crystal  functional  interface energy [J/m2]
NbPd3/CdZnTe2(001)  ML-r2SCAN meta-GGA  0.66